Surrogate-model predictions for known or invented materials (not calculations):

ThY2Se5 (space group Pnma) by ML-r2SCAN meta-GGA → r²SCAN energy gap without spin-orbit interaction 1.42 eV
TcHgTl2Cl8 (space group P-1) by ML-r2SCAN meta-GGA → r²SCAN energy gap without spin-orbit interaction 1.83 eV
TiTeO3F2 (space group P21/c) by ML-r2SCAN meta-GGA → r²SCAN energy gap without spin-orbit interaction 3.35 eV
Al3Hg2Ag3Te8 (space group P-4) by ML-r2SCAN meta-GGA → r²SCAN energy gap without spin-orbit interaction 0.94 eV